ML estimates for possibly hypothetical materials

At the ML-r2SCAN+rVV10 with HSE06 band edges level, the Au (100)–WSe₂ monolayer interface (remark: this method failed a lab check) shows an n-type Schottky barrier height of 0.9 eV. At the ML-r2SCAN+rVV10 level, cubic ordered Ge₀.₁₂₅Si₀.₈₇₅C (space group F4̄3m) shows an electron effective mass of 0.3 m0. According to ML-r2SCAN+rVV10, a film of tetragonal ZnCN₂ (110) on monoclinic HfO₂ (101̄) (remark: this method failed a lab check) has a work of separation of 1.2 J m-2. According to ML-r2SCAN+U, Y6Zr2UO15 (space group P21/m) (remark: without LO-TO splitting) has a highest Γ-point phonon frequency of 696 cm⁻¹. At the ML-r2SCAN level, trigonal SbCe₂N₃ (space group P312) shows an incompressibility of 93 GPa. According to ML-r2SCAN, the (104) surface of orthorhombic Ag₃Au₁₃ (space group Amm2) has a work function φ of 5.0 eV. At the ML-r2SCAN with HSE06 band edges level, a H interstitial in hexagonal CdMoN₂ (space group P6₃/mmc) (in the growth limit that most favours this defect) (remark: further charges may be stable) shows a ΔHf (EF = E_VBM + Eg/2) of 2.1 eV. According to ML-PBEsol with spin–orbit coupling, WCuSi (space group P-62m) has an intrinsic resistivity at 300 K of 77 μΩ cm.